Estimated by a model fitted to DFT

Compound, Space group, Case, Method, Remark, Result
zinc-blende CdTe, -, (C_Te–Hᵢ) defect complex, ML-estimated HSE06, -, "E_bind (C_Te²⁻ + Hᵢ⁺ ⇌ (C_Te–Hᵢ)⁻, positive if bound) 1.88 eV"
o-HfO₂, "Pca2₁, No. 29", tungsten on the hafnium site adjacent to vanadium in an interstitial position, surrogate HSE06, shallow levels aren't counted, (0/+) thermodynamic transition level above the valence band edge 4.14 eV
HfSiO₄, "I4₁/amd, No. 141", (Ge_Si–Hᵢ) defect complex, ML-HSE06, -, "E_bind (Ge_Si⁰ + Hᵢ⁻ ⇌ (Ge_Si–Hᵢ)⁻, positive if bound) 0.61 eV"
diamond cubic Si, Fd-3m, interstitial C next to interstitial Cr, ML-HSE06, -, "E_bind (Cᵢ⁰ + Crᵢ⁺ ⇌ (Cᵢ–Crᵢ)⁺, positive if bound) 1.31 eV"
β-Ga2O3, C2/m, C on Ga's site next to C on O's site, estimated HSE06, -, "E_bind (C_Ga⁺ + C_O²⁻ ⇌ (C_Ga–C_O)⁻, positive if bound) 3.17 eV"
bixbyite In₂O₃, -, (C_O–S_O) defect complex, surrogate HSE06, shallow levels aren't counted, (2+/4+) thermodynamic transition level above the valence band edge 1.99 eV
zinc-blende GaAs, -, (C_As–Feᵢ) defect complex, ML-estimated HSE06, -, "E_bind (C_As⁻ + Feᵢ⁰ ⇌ (C_As–Feᵢ)⁻, positive if bound) 0.15 eV"
rock-salt MgO, -, "titanium diffusing interstitially, triply positive", ML-predicted r2SCAN, -, migration barrier 1.66 eV
2H-WSe2, P63/mmc, Ga on W's site next to Hf on W's site, ML-HSE06, -, "E_bind (Ga_W⁰ + Hf_W⁰ ⇌ (Ga_W–Hf_W)⁰, positive if bound) 0.66 eV"
tetragonal SnO, -, (Sr_Sn–W_Sn) defect complex, ML-predicted HSE06, -, "E_bind (Sr_Sn⁰ + W_Sn⁺ ⇌ (Sr_Sn–W_Sn)⁺, positive if bound) 0.08 eV"
tetragonal rutile SnO₂, -, (Be_Sn–Hᵢ) defect complex, ML-estimated HSE06, -, "E_bind (Be_Sn²⁻ + Hᵢ⁺ ⇌ (Be_Sn–Hᵢ)⁻, positive if bound) 1.72 eV"
ordered Hf₀.₅Zr₀.₅O₂, "Pc, No. 7", "(As_Hf–Oᵢ) defect complex, modeled as an ordered alloy", estimated HSE06, -, "E_bind (As_Hf⁺ + Oᵢ⁰ ⇌ (As_Hf–Oᵢ)⁺, positive if bound) 0.42 eV"